Machine-learning estimates, not calculations

Compound, Functional, Remark, Work of separation [J/m²]
rutile-type IrO2(110) on D8m V5Si3(100), ML-r2SCAN+rVV10, -, 5.69
tetragonal YSi2(103) on tetragonal MnIr(110), ML-r2SCAN+rVV10, -, 3.83
face-centered cubic Pd(110) on cubic V3Si(100), ML-r2SCAN+rVV10, -, 4.99
rhombohedral KHoS2(0001) on orthorhombic Rb2Se3(110), ML-r2SCAN+rVV10, -, 0.5
P63mc AlN(10-10) on Cmc21 Si2N2O(010), ML-r2SCAN+rVV10, -, 4.34
Pnma NiSi(111) on P63/mmc MoSe2(0001), ML-r2SCAN+rVV10, this method failed a lab check: work of separation, 1.09
NaCl-type LaBi(100) on cubic Laves phase ZrW2(111), ML-r2SCAN+rVV10, -, 2.44
cubic NbO(100) on face-centered cubic Ac(111), ML-r2SCAN+rVV10, -, 1.87
β-Ta2N(11-2-1) on orthorhombic NbB(111), ML-r2SCAN+rVV10, -, 4.47
orthorhombic PdSi(101) on orthorhombic Ag2SO4(111), ML-r2SCAN+rVV10, this method failed a lab check: work of separation, 1.25
A15 Nb3Au(110) on cubic LaNi2(110), ML-r2SCAN+rVV10, -, 4.24
body-centered cubic Li(111) on tetragonal HfSiS(001), ML-r2SCAN+rVV10, -, 1.13
cubic Laves phase LuIr2(100) on CsCl-type ErMg(100), ML-r2SCAN+rVV10, -, 4.21
P-3m1 Ba5Nb4O15(0001) on R-3m Ba3As2O8(0001), ML-r2SCAN+rVV10, -, 1.52
Pm-3m VTc(110) on P63/m Nb3S4(10-10), ML-r2SCAN+rVV10, -, 2.38
CuPd(110) on HfSiO4(101) (zircon structure), ML-r2SCAN+rVV10, this method failed a lab check: a work of adhesion's change between two substrates, 1.31